# Properties predicted by machine learning for known or invented materials (not calculations)

crystal  space group  method  compression modulus [GPa]
NbCa₂O₄Cl  Pbcm, no. 57  ML-r2SCAN meta-GGA  68